Surrogate-model predictions (not calculations).

ML-r2SCAN+U run on Ba₂LaO₆Pu (space group P4̄3m, cubic), absolute temperature 300 K finished: Wigner coherence term as a percentage of total κL = 27
ML-r2SCAN+U shifted to the HSE06 gap run on BiFe₅O₂₄P₆ (space group R3, rhombohedral) finished: double refraction for 589 nm light = 0.021
ML-r2SCAN run on Ni₅Si₂Y (space group Immm, orthorhombic) finished: smallest principal value of unscreened ħω_p = 2.9 eV
ML-r2SCAN+rVV10 run on tungsten carbide-structured MoC (101̄0) with a Co (0001) overlayer finished: interlayer distance at the interface = 1.5 Å
ML-r2SCAN run on NbSc₈Sr₃ (space group R3m, rhombohedral) finished: reflectivity at the dip wavelength = 49 %
ML-r2SCAN+rVV10 with HSE06 band edges run on TlLuTe2 (space group R-3m), interstitial H, in the growth that favours it most (remark: further charges may be stable) finished: formation energy (charge +1, Fermi level at VBM) = 2.0 eV
ML-r2SCAN run on Na2SiTeO6 (space group R3), at 300 K finished: median phonon lifetime (heat-carrying modes) = 9 ps
ML-r2SCAN run on CoNi₂S₆ (space group P3̄, trigonal) finished: vm = 4.1 km s⁻¹
ML-r2SCAN run on CuS₈Ti₄V (space group Pmma, orthorhombic) finished: maximum magnetic moment on an individual atom = 2.0 μB
ML-r2SCAN+SOC run on C₈H₆N₄O₈ (space group P2₁/c, monoclinic) finished: conduction-electron spin splitting = 0 meV
ML-r2SCAN+SOC run on C₁₂ClLi₈O₅SV (space group P1̄, triclinic) finished: conduction-electron spin splitting = 0 meV
ML-r2SCAN run on FeSnZn (space group Cmcm, orthorhombic) finished: √⟨v_F²⟩ = 4.2 ×10⁵ m/s